Machine-learning estimates for materials that may not exist.

amorphous (HfO2)0.802(SrO)0.156(Ta2O5)0.042 by ML-DFT-r2SCAN (remark: a learned potential made the glass) => static dielectric constant 17.8
amorphous (Ga2O3)0.218(ZnO)0.354(In2O3)0.143(SiO2)0.286 by ML-DFT-r2SCAN (remark: a learned potential made the glass) => static dielectric constant 10.8
amorphous Se80Mg20 by ML-DFT-r2SCAN (remark: a learned potential made the glass) => static dielectric constant 10.1
amorphous Ge15Te49Se36 (at.%) by ML-DFT-r2SCAN (remark: a learned potential made the glass) => static dielectric constant 18.7
amorphous Al55Hf45 oxynitride with 30% N by ML-DFT-r2SCAN (remark: a learned potential made the glass) => static dielectric constant 15.1
amorphous Si0.93Al0.07O1.77N0.13 by ML-DFT-r2SCAN (remark: a learned potential made the glass) => static dielectric constant 4.22
amorphous (TeO2)0.601(Bi2O3)0.123(La2O3)0.104(WO3)0.172 by ML-DFT-r2SCAN (remark: a learned potential made the glass) => static dielectric constant 20.3
amorphous (GeO2)0.778(Ta2O5)0.111(ZrO2)0.056(TeO2)0.056 by ML-DFT-r2SCAN (remark: a learned potential made the glass) => static dielectric constant 8.9
amorphous (SrO)0.53(ZrO2)0.34(BaO)0.09(GeO2)0.04 by ML-DFT-r2SCAN (remark: a learned potential made the glass) => static dielectric constant 15.5
amorphous (WO3)0.58(ZnO)0.42 by ML-DFT-r2SCAN (remark: a learned potential made the glass) => static dielectric constant 11.0
amorphous (TiO2)0.711(SrO)0.274(P2O5)0.015 by ML-DFT-r2SCAN (remark: a learned potential made the glass) => static dielectric constant 21.4
amorphous In12Ge20Se68 (at.%) by ML-DFT-r2SCAN (remark: a learned potential made the glass) => static dielectric constant 10.8